{"formula": "Ge8 Ni7 Ti9", "sg": "Pm, No. 6", "xc": "ML-DFT (r2SCAN)", "G-modulus [GPa]": 84}
{"formula": "Ca4 Pd1 Zn3", "sg": "Pmm2, No. 25", "xc": "ML-DFT (r2SCAN)", "G-modulus [GPa]": 16}